At the ML-r2SCAN meta-GGA level, the (310) face of Ti4NO3 (#221) shows a surface energy σ of 1.37 J/m2.
According to ML-RPBE, the (102) face of ReSbAs (#19) has an E_ads(H) from RPBE of -0.39 eV.
According to ML-r2SCAN+rVV10, the (001) face of GdSiAs (#129) has a work function of 4.98 eV.
According to ML-r2SCAN and HSE06, Cu2Ca7O9 (#2) has a high-frequency dielectric constant ε_∞ of 3.78.
At the ML-r2SCAN meta-GGA level, AgAu on amorphous ZrO2 with 7 O/nm² between them (remark: a learned potential made the glass) shows a work of separation W_sep without relaxation of 3.00 J/m2.
According to an ML model of a dielectric-dependent hybrid + SOC, the interface of SrZrO3 with PbSnO3, pseudomorphic on LaScO3(001) (remark: this method failed a lab check) has a barrier height for electrons going from SrZrO3 to PbSnO3 of -1.85 eV.
At the ML-DD-RSH-CAM level, F_Se in ordered WSe0.5S1.5 (#6) (remark: further charges may be stable) shows an ε(0/-) − E_v of 1.35 eV.
At the ML-r2SCAN+rVV10 level, the (023) face of Sc2NiSe (#63) shows a surface energy σ of 1.13 J/m2.